Surrogate-model predictions

{"formula": "bixbyite scandium oxide", "case": "pair made of a calcium-for-scandium substitution and a scandium antisite on the oxygen site", "xc": "estimated HSE06 hybrid DFT", "remark": "shallow levels aren't counted", "trap level Et − Ev (-/2-) [eV]": 4.79}
{"formula": "monoclinic zirconia", "case": "pair made of a strontium-for-zirconium substitution and a zirconium vacancy", "xc": "surrogate HSE06 hybrid DFT", "E_bind for Sr_Zr^{0} + V_Zr^{0} ⇌ (Sr_Zr-V_Zr)^{0} (energy cost of separating the pair) [eV]": 1.67}
{"formula": "YF3", "sg": "Pnma", "case": "Sn migration by the interstitial mechanism, orthorhombic, charge +4", "xc": "estimated r2SCAN meta-GGA", "migration barrier [eV]": 2.13}
{"formula": "diamond cubic silicon", "case": "pair made of copper at an interstitial site and fluorine at an interstitial site", "xc": "ML-HSE06 hybrid DFT", "E_bind for Cu_i^{+} + F_i^{-} ⇌ (Cu_i-F_i)^{0} (energy cost of separating the pair) [eV]": 0.86}
{"formula": "wurtzite beryllium oxide", "sg": "P63mc", "case": "interstitial bromine diffusion, 1- charge state", "xc": "surrogate HSE06 hybrid DFT", "migration barrier [eV]": 1.96}
{"formula": "HfSiO4", "sg": "I41/amd", "case": "Ag on Si's site next to B on Si's site", "xc": "ML-estimated HSE06 hybrid DFT", "E_bind for Ag_Si^{3-} + B_Si^{-} ⇌ (Ag_Si-B_Si)^{4-} (energy cost of separating the pair) [eV]": -0.63}
{"formula": "SrTiO3", "sg": "I4/mcm", "case": "Ni migration by the interstitial mechanism, tetragonal, charge 0", "xc": "ML-predicted HSE06 hybrid DFT", "migration barrier [eV]": 1.33}
{"formula": "CaF2", "sg": "Fm-3m", "case": "Co migration by the interstitial mechanism, fluorite-type, charge +3", "xc": "ML-r2SCAN meta-GGA", "migration barrier [eV]": 2.49}
{"formula": "wurtzite GaN", "sg": "P63mc", "case": "C on N's site next to Y on Ga's site", "xc": "ML-HSE06 hybrid DFT", "E_bind for C_N^{0} + Y_Ga^{0} ⇌ (C_N-Y_Ga)^{0} (energy cost of separating the pair) [eV]": 0.18}
{"formula": "sphalerite (zinc sulfide)", "case": "pair made of a magnesium-for-zinc substitution and hydrogen at an interstitial site", "xc": "ML-HSE06 hybrid DFT", "E_bind for Mg_Zn^{0} + H_i^{-} ⇌ (Mg_Zn-H_i)^{-} (energy cost of separating the pair) [eV]": 0.26}
{"formula": "corundum (alumina)", "case": "pair made of a sulfur-for-oxygen substitution and beryllium at an interstitial site", "xc": "ML-estimated HSE06 hybrid DFT", "E_bind for S_O^{2+} + Be_i^{2+} ⇌ (S_O-Be_i)^{4+} (energy cost of separating the pair) [eV]": -0.97}
{"formula": "3C-silicon carbide", "sg": "F-43m", "case": "pair made of an aluminum-for-silicon substitution and a chlorine-for-carbon substitution", "xc": "ML-predicted HSE06 hybrid DFT", "E_bind for Al_Si^{-} + Cl_C^{3+} ⇌ (Al_Si-Cl_C)^{2+} (energy cost of separating the pair) [eV]": 2.11}